formula & method & remark & E$_{c}$(β-Al$_{0.5}$In$_{1.5}$O$_{3}$) - E$_{c}$(β-Ga$_{2}$O$_{3}$) [eV] \\
\hline
β-Ga2O3/β-Al0.5In1.5O3 on β-AlGaO3(010) & an ML model of a dielectric-dependent hybrid with spin–orbit coupling & this method failed a lab check & -0.88 \\